At the ML-r2SCAN level, the (210) surface plane of Sn3GaPd2 (Pcca) shows a workfunction of 4.38 eV.
At the ML-r2SCAN level, the (10-1) surface of AuCuO2 (C2/m) shows a workfunction of 5.90 eV.